Output of a DFT surrogate for known or invented materials (not simulated directly):

[ML-DFT-r2SCAN] BaMgMo2N4 [P-3m1]: predicted bandgap energy = 0.00 eV
[ML-DFT-HSE06] Ga2O3 [I212121], (102) surface, from the bulk band edges: VBM depth below vacuum = 8.65 eV
[ML-DFT-r2SCAN] KZnGaF6 [Imma]: hole effective mass mh* = 2.24 m_e
[ML-DFT-r2SCAN] SiO2–Pt interface (remark: a learned potential made the glass; this method failed a lab check): effective gate work function φm,eff = 5.15 eV
[ML-r²SCAN+rVV10] orthorhombic Cl2 S4 Sn1 [Imm2, No. 44], (010) face: specific surface energy = 0.12 J m⁻²
[ML-DFT-r2SCAN] rhombohedral Sc7 Sr2 [R-3m, No. 166], (0001) face: specific surface energy = 0.57 J m⁻²
[ML-r²SCAN with HSE06 band edges] Ge(111)/BePd interface (remark: this method failed a lab check): n-type SBH = 0.64 eV
[ML-HSE06+SOC] GaSb0.3125P0.6875/AlP0.375As0.625, (110) orientation, at the in-plane lattice constant of GaAs (remark: this method failed a lab check): hole barrier from GaP0.6875Sb0.3125 into AlAs0.625P0.375 = 0.87 eV
[ML-r²SCAN+rVV10] amorphous Hf77B12Al7Ba4 oxynitride with 50% N (remark: a learned potential made the glass): Young modulus = 146 GPa
[ML-r²SCAN+rVV10] Ra2AlSnN2 [P4/mmm]: ΔEf = -0.69 eV per atom
[ML-DFT-r2SCAN] H-terminated diamond(110)/LaPt2 interface: interface energy per unit area = 0.18 J m⁻²
[ML-r²SCAN+rVV10] orthorhombic Au18 Sc4 Se3 Te12 [Pca2_1, No. 29]: hole effective mass mh* = 0.72 m_e
[ML-DFT-r2SCAN] hexagonal Se1 Zr1 [P6_3/mmc, No. 194]: bare plasma frequency ωpl = 3.18 eV
[ML-DFT-r2SCAN] TiB on GaN(0001): interface energy per unit area = -0.36 J m⁻²
[ML-DFT-HSE06] trigonal In1 O6 Ta1 Zr1 [P-31c, No. 163]: predicted bandgap energy = 4.75 eV
[ML-r²SCAN+D3] amorphous Si65Ge11Se24 (remark: a learned potential made the glass): form. energy = -0.25 eV per atom